{"compound": "columbite CaNb2O6(010) deposited on tetragonal CuInS2(103)", "method": "ML-r2SCAN+rVV10 with HSE06 band edges", "hole barrier from CaNb2O6 into CuInS2 [eV]": -3.21}
{"compound": "cubic LiBr(100) deposited on cubic AlP(110)", "method": "ML-r2SCAN+rVV10 with HSE06 band edges", "hole barrier from LiBr into AlP [eV]": -2.00}
{"compound": "rhombohedral GaF3(10-14) deposited on orthorhombic Ta3N5(001)", "method": "ML-r2SCAN+rVV10 with HSE06 band edges", "hole barrier from GaF3 into Ta3N5 [eV]": -4.84}
{"compound": "cubic ScF3(110) deposited on trigonal BaMg2As2(0001)", "method": "ML-r2SCAN+rVV10 with HSE06 band edges", "hole barrier from ScF3 into BaMg2As2 [eV]": -6.39}
{"compound": "zinc-blende BeTe(110) deposited on tetragonal Cu2CdSiTe4(001)", "method": "ML-r2SCAN+rVV10 with HSE06 band edges", "hole barrier from BeTe into Cu2CdSiTe4 [eV]": -1.15}
{"compound": "rhombohedral CuGaO2(11-20) deposited on cubic LaN(100)", "method": "ML-r2SCAN+rVV10 with HSE06 band edges", "hole barrier from CuGaO2 into LaN [eV]": -0.48}
{"compound": "P63/m Sr3GaN3(0001) on Fm-3m Ar(111)", "method": "ML-r2SCAN+rVV10 with HSE06 band edges", "hole barrier from Sr3GaN3 into Ar [eV]": 6.60}
{"compound": "4H SiC(11-20) deposited on monoclinic BiO2(100)", "method": "ML-r2SCAN+rVV10 with HSE06 band edges", "hole barrier from SiC into BiO2 [eV]": 0.95}
{"compound": "rhombohedral ScBO3(10-11) deposited on orthorhombic FeSe2(101)", "method": "ML-r2SCAN+rVV10 with HSE06 band edges", "hole barrier from ScBO3 into FeSe2 [eV]": -2.69}
{"compound": "I-42d CdSnAs2(110) on P63/m Si3N4(10-10)", "method": "ML-r2SCAN+rVV10 with HSE06 band edges", "hole barrier from CdSnAs2 into Si3N4 [eV]": 1.42}
{"compound": "Pnna BiTaO4(010) on P3121 Te(10-10)", "method": "ML-r2SCAN+rVV10 with HSE06 band edges", "hole barrier from BiTaO4 into Te [eV]": -1.70}
{"compound": "hexagonal SrAs(10-10) deposited on monoclinic ZrSe3(001)", "method": "ML-r2SCAN+rVV10 with HSE06 band edges", "hole barrier from SrAs into ZrSe3 [eV]": 0.28}